Estimated by a model fitted to DFT

{"compound": "polar orthorhombic HfO2", "system": "complex of Se in place of one O atom and interstitial O", "method": "ML-HSE06", "energy released by the reaction Se_O(+4) + O_i(+1) → Se_O–O_i(+5) [eV]": 1.87}